YNi on SiGe(001)
functional: ML-r2SCAN meta-GGA
γ_int: -1.0 J/m^2

ErPt3 on Si(111), with segregated Te
functional: ML-r2SCAN meta-GGA
γ_int: 0.1 J/m^2

RhPb on AlGaAs2(001)
functional: ML-r2SCAN meta-GGA
γ_int: 0.6 J/m^2

Er5Si3 on top of O-terminated diamond(110)
functional: ML-r2SCAN meta-GGA
γ_int: -3.9 J/m^2

rhodium dioxide on top of AlGaN2(10-10)
functional: ML-r2SCAN meta-GGA
γ_int: -1.0 J/m^2

CuGa2 on top of aluminum arsenide (110)
functional: ML-r2SCAN meta-GGA
γ_int: 0.8 J/m^2

zirconium tritelluride on top of silicon(110)
functional: ML-r2SCAN meta-GGA
γ_int: 0.7 J/m^2

zirconium diboride on top of gallium nitride (000-1)
functional: ML-r2SCAN meta-GGA
γ_int: 0.5 J/m^2

YB12 on AlAs(110)
functional: ML-r2SCAN meta-GGA
γ_int: 1.8 J/m^2

PtBi2 on ZnO(0001)
functional: ML-r2SCAN meta-GGA
γ_int: 1.2 J/m^2

ScPd2Ga on CdS(000-1)
functional: ML-r2SCAN meta-GGA
γ_int: -0.7 J/m^2

Zr3Ir on top of silicon(111), with Pt segregated at the interface
functional: ML-r2SCAN meta-GGA
γ_int: -0.9 J/m^2

IrGe on top of AlGaN2(0001)
functional: ML-r2SCAN meta-GGA
γ_int: 1.6 J/m^2

palladium silicide on top of SiGe(100)
functional: ML-r2SCAN meta-GGA
γ_int: 1.0 J/m^2

LaRu2 on top of 4H-SiC(0001)
functional: ML-r2SCAN meta-GGA
γ_int: 0.7 J/m^2

dicobalt silicide on top of silicon(100), with Mg segregated at the interface
functional: ML-r2SCAN meta-GGA
γ_int: 0.6 J/m^2

dinickel silicide on top of F-terminated diamond(100)
functional: ML-r2SCAN meta-GGA
γ_int: -2.2 J/m^2

VPt2 on top of AlGaAs2(110)
functional: ML-r2SCAN meta-GGA
γ_int: 0.6 J/m^2

CuS2 on diamond(001)
functional: ML-r2SCAN meta-GGA
γ_int: 3.6 J/m^2

ZrOs2 on top of InGaP2(110)
functional: ML-r2SCAN meta-GGA
γ_int: 0.3 J/m^2

Nb2AlC on top of aluminum antimonide (001)
functional: ML-r2SCAN meta-GGA
γ_int: 1.1 J/m^2

cobalt distannide on top of AlGaSb2(110)
functional: ML-r2SCAN meta-GGA
γ_int: 0.6 J/m^2

MgGa2 on top of InAlAs2(001)
functional: ML-r2SCAN meta-GGA
γ_int: 0.3 J/m^2

HfOs on top of silicon(110)
functional: ML-r2SCAN meta-GGA
γ_int: 1.0 J/m^2